A fitted model's guesses for known or invented materials (not calculations):

crystal  functional  remark  estimated Tauc gap [eV]
amorphous La50Al50 oxynitride with 57% N  ML-r²SCAN with HSE06's shift  a learned potential made the glass; this method failed a lab check  3.23
a-La$_{26.8}$Te$_{11}$O$_{62.2}$  ML-r²SCAN with HSE06's shift  a learned potential made the glass; this method failed a lab check  3.83
a-AsTe (atomic ratio As:Te = 28:72)  ML-r²SCAN with HSE06's shift  a learned potential made the glass; this method failed a lab check  0.63
amorphous Al62P38 oxynitride with 8% N  ML-r²SCAN with HSE06's shift  a learned potential made the glass; this method failed a lab check  6.26
a-Si–Ba–O–N (31.9 at.% Si, 10.1 at.% Ba, 26.7 at.% O and 31.4 at.% N)  ML-r²SCAN with HSE06's shift  a learned potential made the glass; this method failed a lab check  4.54
a-Ca–Y–Al–O–N (26.1 at.% Ca, 21.6 at.% Y, 2.5 at.% Al, 24.9 at.% O and 24.9 at.% N)  ML-r²SCAN with HSE06's shift  a learned potential made the glass; this method failed a lab check  2.76
a-GeTeSeS (atomic ratio Ge:Te:Se:S = 57:14:12:17)  ML-r²SCAN with HSE06's shift  a learned potential made the glass; this method failed a lab check  0.50
a-Ta$_{13.9}$La$_{12.4}$Ba$_{10.2}$O$_{63.5}$  ML-r²SCAN with HSE06's shift  a learned potential made the glass; this method failed a lab check  5.20
a-GeSbSe (atomic ratio Ge:Sb:Se = 29:12:59)  ML-r²SCAN with HSE06's shift  a learned potential made the glass; this method failed a lab check  1.34
a-SiAsSe (atomic ratio Si:As:Se = 28:27:45)  ML-r²SCAN with HSE06's shift  a learned potential made the glass; this method failed a lab check  1.94
amorphous Hf90Co10 oxide  ML-r²SCAN with HSE06's shift  a learned potential made the glass; this method failed a lab check  4.61
a-GeAsSe (atomic ratio Ge:As:Se = 33:22:45)  ML-r²SCAN with HSE06's shift  a learned potential made the glass; this method failed a lab check  1.09
a-Sn$_{16}$W$_{7.4}$Si$_{5.6}$Ge$_{1.9}$O$_{69.1}$  ML-r²SCAN with HSE06's shift  a learned potential made the glass; this method failed a lab check  3.79
amorphous In3Te89S8  ML-r²SCAN with HSE06's shift  a learned potential made the glass; this method failed a lab check  0.49
amorphous Zn74W14Ge12 oxide  ML-r²SCAN with HSE06's shift  a learned potential made the glass; this method failed a lab check  3.47
amorphous Ta60In40 oxide  ML-r²SCAN with HSE06's shift  a learned potential made the glass; this method failed a lab check  4.40
amorphous Ni40Al25Ta20Si15 oxide  ML-r²SCAN with HSE06's shift  a learned potential made the glass; this method failed a lab check  4.79
a-La$_{32.1}$Te$_{5.4}$Zr$_{1.2}$O$_{61.3}$  ML-r²SCAN with HSE06's shift  a learned potential made the glass; this method failed a lab check  4.03
a-GeSbS (atomic ratio Ge:Sb:S = 37:15:48)  ML-r²SCAN with HSE06's shift  a learned potential made the glass; this method failed a lab check  0.88
a-Ti$_{21.3}$Ge$_{12}$O$_{66.7}$  ML-r²SCAN with HSE06's shift  a learned potential made the glass; this method failed a lab check  4.26
amorphous As48Sb10Te42  ML-r²SCAN with HSE06's shift  a learned potential made the glass; this method failed a lab check  0.63
a-Hf$_{13.2}$Si$_{11}$Pb$_{6.8}$Zr$_{4.6}$O$_{64.4}$  ML-r²SCAN with HSE06's shift  a learned potential made the glass; this method failed a lab check  4.56
a-Sn$_{29.4}$In$_{3}$Zr$_{1.4}$O$_{66.2}$  ML-r²SCAN with HSE06's shift  a learned potential made the glass; this method failed a lab check  2.30
amorphous Sr71Ti21Si8 oxide  ML-r²SCAN with HSE06's shift  a learned potential made the glass; this method failed a lab check  4.60
a-GeSbTeS (atomic ratio Ge:Sb:Te:S = 16:30:22:32)  ML-r²SCAN with HSE06's shift  a learned potential made the glass; this method failed a lab check  0.80
a-Zr$_{15.8}$Ge$_{13.2}$W$_{3.2}$O$_{67.7}$  ML-r²SCAN with HSE06's shift  a learned potential made the glass; this method failed a lab check  4.65
a-Ti$_{16.7}$Si$_{12.3}$Hf$_{4.3}$O$_{66.7}$  ML-r²SCAN with HSE06's shift  a learned potential made the glass; this method failed a lab check  4.36
a-NaSeS (atomic ratio Na:Se:S = 58:24:18)  ML-r²SCAN with HSE06's shift  a learned potential made the glass; this method failed a lab check  2.44
a-Ti$_{22.3}$Si$_{11}$O$_{66.7}$  ML-r²SCAN with HSE06's shift  a learned potential made the glass; this method failed a lab check  4.29
a-Al$_{18.9}$Lu$_{12.3}$Hf$_{7.3}$O$_{61.5}$  ML-r²SCAN with HSE06's shift  a learned potential made the glass; this method failed a lab check  5.69
a-B$_{21.4}$Si$_{15.5}$O$_{63.1}$  ML-r²SCAN with HSE06's shift  a learned potential made the glass; this method failed a lab check  8.20
amorphous Ge16Si9Te54S21  ML-r²SCAN with HSE06's shift  a learned potential made the glass; this method failed a lab check  0.75